Surrogate-model predictions

{"compound": "cubic ScAuSn(110) covered by tetragonal Ti5Si4(101)", "method": "ML-predicted r²SCAN+rVV10", "remark": "this method failed a lab check: work of separation", "work of separation [J/m²]": 2.6}
{"compound": "cubic LaS(100) covered by hexagonal Ni3N(11-21)", "method": "ML-predicted r²SCAN+rVV10", "work of separation [J/m²]": 2.3}
{"compound": "monoclinic Ni3Sn4(20-1) covered by TiSi2(021) [Cmcm]", "method": "ML-predicted r²SCAN+rVV10", "work of separation [J/m²]": 2.7}
{"compound": "tetragonal MoO2(001) covered by C40 TaGe2(10-11)", "method": "ML-predicted r²SCAN+rVV10", "work of separation [J/m²]": 1.8}
{"compound": "cubic Li2Te(111) covered by orthorhombic Ba3P4(010)", "method": "ML-predicted r²SCAN+rVV10", "work of separation [J/m²]": 0.6}
{"compound": "hexagonal Pd2Ge(11-21) covered by tetragonal TiAl(101)", "method": "ML-predicted r²SCAN+rVV10", "work of separation [J/m²]": 3.4}
{"compound": "defect chalcopyrite ZnAl2Te4(100) covered by fcc Ag(110)", "method": "ML-predicted r²SCAN+rVV10", "remark": "this method failed a lab check: work of separation", "work of separation [J/m²]": 0.7}
{"compound": "R-3 ZnSnF6(01-12) on Fm-3m K2Te(111)", "method": "ML-predicted r²SCAN+rVV10", "work of separation [J/m²]": 0.4}
{"compound": "tetragonal FePt(100) covered by orthorhombic SrNbO3(010)", "method": "ML-predicted r²SCAN+rVV10", "work of separation [J/m²]": 3.7}
{"compound": "tetragonal BaS3(100) covered by β-PbF2(111)", "method": "ML-predicted r²SCAN+rVV10", "work of separation [J/m²]": 0.7}
{"compound": "P4/mbm Nb3Si2(110) on F-43m BAs(110)", "method": "ML-predicted r²SCAN+rVV10", "remark": "this method failed a lab check: work of separation", "work of separation [J/m²]": 3.8}
{"compound": "hexagonal Ru(10-11) covered by cubic V3Si(110)", "method": "ML-predicted r²SCAN+rVV10", "work of separation [J/m²]": 5.7}
{"compound": "tetragonal TaO2(100) covered by α-Pa(101)", "method": "ML-predicted r²SCAN+rVV10", "work of separation [J/m²]": 3.2}
{"compound": "half-Heusler TmNiSb(110) covered by rutile IrO2(110)", "method": "ML-predicted r²SCAN+rVV10", "remark": "this method failed a lab check: work of separation", "work of separation [J/m²]": 2.9}
{"compound": "rhombohedral Bi4Se3(0001) covered by cubic TaIr3(100)", "method": "ML-predicted r²SCAN+rVV10", "work of separation [J/m²]": 2.5}
{"compound": "cubic Ge(110) covered by cubic MgPd(110)", "method": "ML-predicted r²SCAN+rVV10", "remark": "this method failed a lab check: work of separation", "work of separation [J/m²]": 2.2}
{"compound": "P-3m1 ZrS2(0001) on P4/mbm RbAlF4(100)", "method": "ML-predicted r²SCAN+rVV10", "work of separation [J/m²]": 0.2}
{"compound": "orthorhombic TiGe2(111) covered by tetragonal Cr5B3(112)", "method": "ML-predicted r²SCAN+rVV10", "work of separation [J/m²]": 3.9}
{"compound": "Pm-3m ZrIr3(111) on Pnma SrCaGe(001)", "method": "ML-predicted r²SCAN+rVV10", "remark": "this method failed a lab check: work of separation", "work of separation [J/m²]": 2.3}
{"compound": "Fm-3m Co2MnGa(110) on Pnma CaTiO3(001)", "method": "ML-predicted r²SCAN+rVV10", "remark": "this method failed a lab check: work of separation", "work of separation [J/m²]": 1.7}
{"compound": "Fd-3m PrPt2(110) on P2/c GdTaO4(001)", "method": "ML-predicted r²SCAN+rVV10", "remark": "this method failed a lab check: work of separation", "work of separation [J/m²]": 1.5}
{"compound": "cubic YP(100) covered by cubic RuAl(100)", "method": "ML-predicted r²SCAN+rVV10", "work of separation [J/m²]": 3.4}
{"compound": "rhombohedral ZrCl2(0001) covered by cubic ZnSe(110)", "method": "ML-predicted r²SCAN+rVV10", "work of separation [J/m²]": 0.2}
{"compound": "Ca(111)–B-ended MgB2(10−14) (aluminium diboride type) interface", "method": "ML-predicted r²SCAN+rVV10", "remark": "this method has passed no lab check, and failed one on pairs that react", "work of separation [J/m²]": 2}